ML estimates:

ML-r²SCAN+U shifted to the HSE06 gap run on AmCoWO6 (Pm) finished: predicted absorption edge offset above E_g = 0.065 eV
ML-DFT-r2SCAN run on CVGe (Amm2) finished: largest principal plasma frequency = 4.82 eV
ML-DFT-r2SCAN run on ScTi2Sn (Cmcm) finished: interconnect figure of merit ρλ = 41.0 ×10⁻¹⁶ Ω m²
ML-r²SCAN+rVV10 run on face-centered cubic Ag (110)/tetragonal CuInS2 (101) finished: shortest film–substrate distance = 2.49 Å